Surrogate-model predictions

Compound & Theory & Remark & Ideal work of separation [J/m²] \\
\hline
F-43m AlAs(110) on F-43m AlP(110) & ML-r2SCAN+rVV10 & - & 2.16 \\
Pm-3m TiTc(100) on P63/mmc CrSb(0001) & ML-r2SCAN+rVV10 & - & 4.35 \\
ZrNi$_3$(0001)/rhombohedral indium monoselenide (0001) stack & ML-r2SCAN+rVV10 & this method failed a lab check: work of separation & 1.31 \\
Im-3m Ta(100) on Fd-3m Si(100) & ML-r2SCAN+rVV10 & this method failed a lab check: work of separation & 4.43 \\
I4mm BaSrTi2O6(110) [perovskite (100)] on Fm-3m LiF(100) & ML-r2SCAN+rVV10 & - & 1.33 \\
ZrPtGe(001)/praseodymium dihydride (111) stack & ML-r2SCAN+rVV10 & - & 2.55 \\
PtSn(10$\bar{1}$1)/ThGe(100) stack & ML-r2SCAN+rVV10 & - & 2.68 \\
nickel nitride (11$\bar{2}$1)/Ca$_2$PI(10$\bar{1}$4) stack & ML-r2SCAN+rVV10 & this method failed a lab check: work of separation & 1.54 \\
tantalum dioxide (100)/trinickel silicide (111) stack & ML-r2SCAN+rVV10 & - & 1.66 \\
Pnma SrH2(100) on Fm-3m KBr(100) & ML-r2SCAN+rVV10 & - & 0.25 \\
Ta$_2$Se(001)/Hf$_5$Te$_4$(100) stack & ML-r2SCAN+rVV10 & - & 0.29 \\
I4/m Ti5Se4(100) on Pm-3m CoAl(111) & ML-r2SCAN+rVV10 & - & 2.64 \\
pentatitanium trisilicide (0001)/Hf$_2$N$_2$S(0001) stack & ML-r2SCAN+rVV10 & this method failed a lab check: work of separation & 2.29 \\
titanium monoxide (20$\bar{1}$)/PdP$_2$O$_6$(010) stack & ML-r2SCAN+rVV10 & this method failed a lab check: work of separation & 1.7 \\
Pnma CaSnO3(010) on P-4m2 InGaP2(112) [zincblende (110)] & ML-r2SCAN+rVV10 & - & 1.03 \\
P-31m Ta2N(0001) on Im-3m Nb(110) & ML-r2SCAN+rVV10 & - & 5.35 \\
nickel monosilicide (001)/copper(111) stack & ML-r2SCAN+rVV10 & - & 3.1 \\
Ru$_2$B$_3$(10$\bar{1}$2)/calcium(111) stack & ML-r2SCAN+rVV10 & - & 2.87 \\
FeNi$_3$(100)/Sr$_2$ZnN$_2$(001) stack & ML-r2SCAN+rVV10 & this method failed a lab check: work of separation & 1.01 \\
YMg(110)/Y$_6$WO$_{12}$(10$\bar{1}$1) stack & ML-r2SCAN+rVV10 & this method failed a lab check: work of separation & 2.11 \\
NbGa$_3$(101)/Ba$_2$ZrO$_4$(001) stack & ML-r2SCAN+rVV10 & this method failed a lab check: work of separation & 0.93 \\
Pd$_2$B(110)/tungsten carbide (11$\bar{2}$0) stack & ML-r2SCAN+rVV10 & - & 3.13 \\
ditantalum boride (001)/tungsten diselenide (0001) stack & ML-r2SCAN+rVV10 & this method failed a lab check: work of separation & 1.21 \\
zirconium diboride (11$\bar{2}$0)/copper(110) stack & ML-r2SCAN+rVV10 & - & 3.81 \\